Surrogate-model predictions (not calculations):

When Ag5Po2F13 (C2/m) is calculated with ML-r2SCAN, the density of states effective mass of holes is 13.3 m0.
When trigonal Ba2Ga2Se3S2 (P-3m1, #164) is calculated with ML-r2SCAN+rVV10, the density of states effective mass of holes is 2.19 m0.
We ran ML-r2SCAN on Y6MoW2O18 (P312) and found that its density of states effective mass of holes is 7.9 m0.
When orthorhombic Fe(NH3)2TaO4 (Pnma, #62) is calculated with ML-r2SCAN+U, the density of states effective mass of holes is 4.6 m0.
We ran ML-r2SCAN+rVV10 on rhombohedral Ca3Al2O6 (R-3m, #166) and found that its density of states effective mass of holes is 2.61 m0.
When CuCeS4 (C2/m) is calculated with ML-r2SCAN+rVV10, the density of states effective mass of holes is 3.58 m0.
We ran ML-r2SCAN+rVV10 on tetragonal Cs2MgCl4 (I4/mmm, #139) and found that its density of states effective mass of holes is 7.6 m0.
We ran ML-r2SCAN+rVV10 on orthorhombic RuBr2Cl2 (Cmmm, #65) and found that its density of states effective mass of holes is 3.35 m0.
We ran ML-r2SCAN+rVV10 on trigonal GaGeSe3 (P-31m, #162) and found that its density of states effective mass of holes is 4.1 m0.
We ran ML-r2SCAN+rVV10 on monoclinic Tl3LaY2Te6 (C2/m, #12) and found that its density of states effective mass of holes is 0.227 m0.
When tetragonal Cs3GeF7 (P4/mbm, #127) is calculated with ML-r2SCAN, the density of states effective mass of holes is 9.7 m0.
We ran ML-r2SCAN+rVV10 on cubic Rb3TaTe4 (I-43m, #217) and found that its density of states effective mass of holes is 1.73 m0.
We ran ML-r2SCAN+rVV10 on monoclinic K2PaBr6 (P21/c, #14) and found that its density of states effective mass of holes is 21.0 m0.
When monoclinic YSi3O (Pm, #6) is calculated with ML-r2SCAN, the density of states effective mass of holes is 1.15 m0.
When tetragonal K3GeF7 (I4/mmm, #139) is calculated with ML-r2SCAN+U, the density of states effective mass of holes is 12.9 m0.
We ran ML-r2SCAN on monoclinic CaBSe2(SeH) (P21/c, #14) and found that its density of states effective mass of holes is 1.37 m0.